At the ML-r2SCAN+rVV10 level, GaWO3·H2O [P21/c] shows an electron effective mass of 1.67 m_e. At the ML-r2SCAN+rVV10 level, Li14Zn7SiSn9Se18S14 [C2/m] shows an E_f of -0.92 eV per atom. According to ML-r2SCAN+rVV10, orthorhombic ordered Cs0.5Li0.5AgBr2 [I222, orthorhombic] has an electron effective mass of 0.42 m_e. According to an ML model of a dielectric-dependent hybrid + SOC, lead metastannate/CaHf0.5Ti0.5O3, strained to BiAl0.5Sc0.5O3 (001) (remark: this method failed a lab check) has a conduction-band offset (second layer minus the first layer) of 0.89 eV. According to ML-r²SCAN, amorphous Y60Al27Si13 oxide (remark: a learned potential made the glass) has a total dielectric constant (electronic + ionic) of 13.9. At the ML-r2SCAN+rVV10 level, bilayer MgAl2Te4 (remark: this method failed a lab check) shows a work of adhesion (Wad) of 0.226 J/m2. At the ML-r²SCAN level, amorphous W77Al23 oxynitride with 53% N (remark: a learned potential made the glass) shows a total dielectric constant (electronic + ionic) of 16.3. According to an ML model of a dielectric-dependent hybrid + SOC, Ba0.5Pb0.5TiO3/lead titanate, strained to Sr0.5Pb0.5Zr0.75Ge0.25O3 (001) (remark: this method failed a lab check) has a valence-band offset (first layer minus the second layer) of -0.30 eV.